Neural-network predictions for materials that may not exist (not calculations):

Q: What does ML-r²SCAN give for La3V on amorphous ZrO2 (remark: a learned potential made the glass; this method failed a lab check)?
A: The effective work function is 3.58 eV.

Task: estimate the ML-r²SCAN result for a MnSi/a-ZrO2 gate stack, with 4.5 O/nm² at the interface (remark: a learned potential made the glass; this method failed a lab check).
Answer: effective work function 4.33 eV

Q: What does ML-r²SCAN give for TaMo on amorphous SiO2 (remark: a learned potential made the glass; this method failed a lab check)?
A: The effective work function is 4.01 eV.

Task: estimate the ML-r²SCAN result for a crystalline Mo3AlN4/a-HfO2 gate stack (remark: a learned potential made the glass; this method failed a lab check).
Answer: effective work function 3.79 eV

Q: What does ML-r²SCAN give for a Mn3Al/a-Al2O3 gate stack (remark: a learned potential made the glass; this method failed a lab check)?
A: The effective work function is 3.90 eV.

Task: estimate the ML-r²SCAN result for an Ir3Y/a-HfO2 gate stack (remark: a learned potential made the glass; this method failed a lab check).
Answer: effective work function 3.95 eV

Q: What does ML-r²SCAN give for crystalline MoZrN2 on amorphous HfO2 (remark: a learned potential made the glass; this method failed a lab check)?
A: The effective work function is 3.62 eV.

Task: estimate the ML-r²SCAN result for AgIr on amorphous Al2O3 with 4.5 O/nm² between them (remark: a learned potential made the glass; this method failed a lab check).
Answer: effective work function 5.49 eV

Q: What does ML-r²SCAN give for crystalline TaAuN2 on amorphous Al2O3 (remark: a learned potential made the glass; this method failed a lab check)?
A: The effective work function is 4.77 eV.

Q: What does ML-r²SCAN give for a HfMg/a-HfO2 gate stack, with 2 O/nm² at the interface (remark: a learned potential made the glass; this method failed a lab check)?
A: The effective work function is 3.40 eV.

Q: What does ML-r²SCAN give for crystalline Au3Pt on amorphous ZrO2 (remark: a learned potential made the glass; this method failed a lab check)?
A: The effective work function is 5.11 eV.

Task: estimate the ML-r²SCAN result for a largely disordered MgNi/a-ZrO2 gate stack, with 7 O/nm² at the interface (remark: a learned potential made the glass; this method failed a lab check).
Answer: effective work function 3.75 eV

Task: estimate the ML-r²SCAN result for a crystalline Nb3YN4/a-HfO2 gate stack (remark: a learned potential made the glass; this method failed a lab check).
Answer: effective work function 3.52 eV

Q: What does ML-r²SCAN give for a Cd3Cu/a-HfSiO4 gate stack (remark: a learned potential made the glass; this method failed a lab check)?
A: The effective work function is 4.07 eV.

Q: What does ML-r²SCAN give for an Y3Ta/a-HfO2 gate stack (remark: a learned potential made the glass; this method failed a lab check)?
A: The effective work function is 3.29 eV.

Q: What does ML-r²SCAN give for Lu3Os on amorphous Al2O3 (remark: a learned potential made the glass; this method failed a lab check)?
A: The effective work function is 3.37 eV.

Q: What does ML-r²SCAN give for a crystalline Hf3TaN4/a-SiO2 gate stack (remark: a learned potential made the glass; this method failed a lab check)?
A: The effective work function is 4.79 eV.

Q: What does ML-r²SCAN give for an AlMg/a-ZrO2 gate stack (remark: a learned potential made the glass; this method failed a lab check)?
A: The effective work function is 3.54 eV.

Q: What does ML-r²SCAN give for a Ta3Ca/a-ZrO2 gate stack (remark: a learned potential made the glass; this method failed a lab check)?
A: The effective work function is 3.55 eV.

Q: What does ML-r²SCAN give for a CdPt/a-Al2O3 gate stack (remark: a learned potential made the glass; this method failed a lab check)?
A: The effective work function is 4.37 eV.

Q: What does ML-r²SCAN give for a Cu3Be/a-HfSiO4 gate stack (remark: a learned potential made the glass; this method failed a lab check)?
A: The effective work function is 4.19 eV.

Task: estimate the ML-r²SCAN result for a Ta3Zn/a-HfO2 gate stack (remark: a learned potential made the glass; this method failed a lab check).
Answer: effective work function 3.77 eV

Q: What does ML-r²SCAN give for a largely disordered CdW/a-HfO2 gate stack (remark: a learned potential made the glass; this method failed a lab check)?
A: The effective work function is 3.81 eV.

Q: What does ML-r²SCAN give for Pd3In on amorphous ZrO2 with 4.5 O/nm² between them (remark: a learned potential made the glass; this method failed a lab check)?
A: The effective work function is 5.57 eV.

Q: What does ML-r²SCAN give for a crystalline Nb3AlN4/a-HfO2 gate stack (remark: a learned potential made the glass; this method failed a lab check)?
A: The effective work function is 4.03 eV.

Q: What does ML-r²SCAN give for a W3Lu/a-HfSiO4 gate stack (remark: a learned potential made the glass; this method failed a lab check)?
A: The effective work function is 3.82 eV.

Q: What does ML-r²SCAN give for a MoBa/a-SiO2 gate stack (remark: a learned potential made the glass; this method failed a lab check)?
A: The effective work function is 2.86 eV.

Q: What does ML-r²SCAN give for an Ir3Nb/a-SiO2 gate stack (remark: a learned potential made the glass; this method failed a lab check)?
A: The effective work function is 4.53 eV.

Task: estimate the ML-r²SCAN result for a FeTa/a-HfO2 gate stack (remark: a learned potential made the glass; this method failed a lab check).
Answer: effective work function 3.80 eV

Q: What does ML-r²SCAN give for a crystalline Ta3MoN4/a-Al2O3 gate stack (remark: a learned potential made the glass; this method failed a lab check)?
A: The effective work function is 5.09 eV.

Q: What does ML-r²SCAN give for a RuNb/a-SiO2 gate stack (remark: a learned potential made the glass; this method failed a lab check)?
A: The effective work function is 4.07 eV.

Task: estimate the ML-r²SCAN result for TlAl on amorphous Al2O3 (remark: a learned potential made the glass; this method failed a lab check).
Answer: effective work function 3.66 eV